Machine-learning estimates, not calculations

ML-r2SCAN+rVV10 predicts that orthorhombic BeO2H2(101) grown on trigonal Mg3Sb2(10-11) has an ideal work of separation (W_sep) of 0.62 J/m2.
ML-r2SCAN+rVV10 predicts that hexagonal SrPd5(10-10) grown on cubic LiGa(111) has an ideal work of separation (W_sep) of 2.71 J/m2.
ML-r2SCAN+rVV10 predicts that TiSi2(010) [Fddd] grown on orthorhombic SrNbO3(010) has an ideal work of separation (W_sep) of 1.86 J/m2.
ML-r2SCAN+rVV10 predicts that cubic TmIn3(110) grown on hexagonal Zr(10-11) has an ideal work of separation (W_sep) of 2.8 J/m2.
ML-r2SCAN+rVV10 gives tetragonal TiH2(101) grown on cubic Pd(100) an ideal work of separation (W_sep) of 3.8 J/m2.
ML-r2SCAN+rVV10 gives hexagonal NiAs(10-10) grown on orthorhombic InOF(101) (remark: this method failed a lab check: work of separation) an ideal work of separation (W_sep) of 0.76 J/m2.
ML-r2SCAN+rVV10 predicts that cubic Mo(110) grown on orthorhombic Na2PtO2(001) (remark: this method failed a lab check: work of separation) has an ideal work of separation (W_sep) of 1.43 J/m2.
ML-r2SCAN+rVV10 predicts that cubic AlP(111)A grown on cubic Be2C(111) has an ideal work of separation (W_sep) of 0.81 J/m2.
ML-r2SCAN+rVV10 gives tetragonal IrO2(100) grown on cubic BeSe(110) (remark: this method failed a lab check: work of separation) an ideal work of separation (W_sep) of 1.71 J/m2.
ML-r2SCAN+rVV10 predicts that Cd(0001) on top of K2NiF4-type Sr2TiO4(001) (remark: this method failed a lab check: a work of adhesion's change between two substrates) has a separation work of 0.64 J/m2.
ML-r2SCAN+rVV10 gives P4/nmm LaOBr(001) on R-3 CaPdF6(11-20) an ideal work of separation (W_sep) of 0.49 J/m2.
ML-r2SCAN+rVV10 predicts that tetragonal V8N(100) grown on cubic ScPdSb(100) (remark: this method failed a lab check: work of separation) has an ideal work of separation (W_sep) of 2.84 J/m2.
ML-r2SCAN+rVV10 predicts that cubic Au(110) grown on cubic PdCu3(110) has an ideal work of separation (W_sep) of 2.95 J/m2.
ML-r2SCAN+rVV10 gives P6322 Ni3N(10-11) on I4/mcm TiSb2(110) an ideal work of separation (W_sep) of 3.32 J/m2.
ML-r2SCAN+rVV10 gives tetragonal AgAuF4(110) grown on orthorhombic GeSe(001) an ideal work of separation (W_sep) of 0.48 J/m2.
ML-r2SCAN+rVV10 predicts that rhombohedral NaHoS2(10-14) grown on cubic BaSnO3(110) has an ideal work of separation (W_sep) of 0.9 J/m2.
ML-r2SCAN+rVV10 predicts that Cmcm ZrSi2(001) on P21/m HfTe3(001) has an ideal work of separation (W_sep) of 0.75 J/m2.
ML-r2SCAN+rVV10 predicts that Hf(0001) on top of molybdenum disilicide-type WSi2(101) (remark: this method has passed no lab check, and failed one on pairs that react) has a separation work of 4.21 J/m2.
ML-r2SCAN+rVV10 gives TaN(11-20) [P-6m2] grown on cubic NiSi2(111) an ideal work of separation (W_sep) of 3.02 J/m2.
ML-r2SCAN+rVV10 predicts that cubic YNi2(111) grown on cubic Cu3Au(100) has an ideal work of separation (W_sep) of 3.45 J/m2.
ML-r2SCAN+rVV10 gives tetragonal AgGaSe2(101) grown on tetragonal CdSiAs2(101) an ideal work of separation (W_sep) of 0.78 J/m2.
ML-r2SCAN+rVV10 predicts that I41/amd Sn(101) on I4/mcm CsN3(110) (remark: this method failed a lab check: work of separation) has an ideal work of separation (W_sep) of 0.12 J/m2.
ML-r2SCAN+rVV10 predicts that hexagonal Er(0001) grown on hexagonal Sr(10-10) has an ideal work of separation (W_sep) of 1.4 J/m2.
ML-r2SCAN+rVV10 predicts that P4/mbm V3B2(100) on Pm-3m Ti3AlN(110) has an ideal work of separation (W_sep) of 5.02 J/m2.
ML-r2SCAN+rVV10 predicts that Ibam Ti6Ge5(010) on Pnma Ca2Sn(001) (remark: this method failed a lab check: work of separation) has an ideal work of separation (W_sep) of 1.63 J/m2.
ML-r2SCAN+rVV10 predicts that cubic InTe(111) grown on hexagonal Ta2GaC(0001) has an ideal work of separation (W_sep) of 2.54 J/m2.
ML-r2SCAN+rVV10 predicts that monoclinic Co2Al9(101) grown on monoclinic MoTe2(001) has an ideal work of separation (W_sep) of 1.22 J/m2.
ML-r2SCAN+rVV10 predicts that V(110) on top of Fe2P-type Pd2Si(0001) (remark: this method has passed no lab check, and failed one on pairs that react) has a separation work of 3.96 J/m2.
ML-r2SCAN+rVV10 predicts that Au(001) on TiAl-ended Ti3AlC(111) (antiperovskite structure) (remark: this method has passed no lab check, and failed one on pairs that react) has a separation work of 3.92 J/m2.
ML-r2SCAN+rVV10 predicts that cubic TmMg(110) grown on cubic LuIr2(110) has an ideal work of separation (W_sep) of 3.99 J/m2.
ML-r2SCAN+rVV10 gives tetragonal NbRu(111) grown on tetragonal PbTiO3(100) (remark: this method failed a lab check: work of separation) an ideal work of separation (W_sep) of 2.88 J/m2.
ML-r2SCAN+rVV10 gives rhombohedral Ti2O3(11-20) grown on trigonal Ti2O(10-10) an ideal work of separation (W_sep) of 3.51 J/m2.